Approximate values: calculated results with some random noise added.

As for monolayer SnS on Mo(100) (remark: the sheet didn't stay whole; this method failed a lab check: a barrier's change between two contacts, against spectra), the barrier height Φ<sub>Bn</sub> with approximate r2SCAN+rVV10 with HSE06 band edges comes out at about 1.23 eV.
Within approximate r2SCAN meta-GGA, the energy of the interstitial configuration in the interior of silicon, measured from the primary interface site for an interstitial sodium impurity at the film-substrate interface of Si<sub>0.5</sub>Ge<sub>0.5</sub> on Si(110) (incorporated dose: 1.19x10^14 at/cm2) (remark: the alloy is an ordered stand-in) comes to about 0.3 eV.
Density functional theory with approximate r2SCAN meta-GGA puts the energy of segregation to the interface from within GaAs for substitutional Sc on the Al or Ga site at the AlAs/GaAs(001) heterointerface (incorporated dose: 0.78x10^14 at/cm2) at about -0.14 eV.
For C-site P complexed with Si-site Mg (P<sub>C</sub>–Mg<sub>Si</sub>) in 4H-carborundum, the approximate r2SCAN meta-GGA energy of the lowest-lying structure found with net charge -1 and pair distance 3.61 Å, referenced to the closest pair is 0.08 eV.
Approximate r2SCAN meta-GGA predicts the energy of segregation to the interface from within In<sub>0.25</sub>Ga<sub>0.75</sub>As for Cu as an interstitial at the interface of In0.25Ga0.75As on GaAs(001) (1.56×10¹⁴ per cm²) to be 0.12 eV.
For a system consisting of interstitial Mn diffusion in cubic BN (boron nitride) (F-43m, zinc-blende, q = +2, unpaired electrons: 1) (remark: If the spin changes on the way, to 3 unpaired electrons, the barrier in r2SCAN could be as low as 2.72 eV; If the spin changes on the way, to 3 unpaired electrons, the barrier in HSE06 could be as low as 2.59 eV), the approximate r2SCAN meta-GGA barrier to long-range migration in three dimensions is about 2.91 eV.
Question: For a missing Ga atom complexed with N-site C (v<sub>Ga</sub>–C<sub>N</sub>) in GaN (gallium mononitride) (remark: C_N–v_Ga(0) can rearrange into a lower defect; C_N–v_Ga can rearrange into a lower defect), what is the metastable (0/-1) defect level below the bottom of the conduction band in approximate HSE06 hybrid DFT? Answer: 0.8 eV.
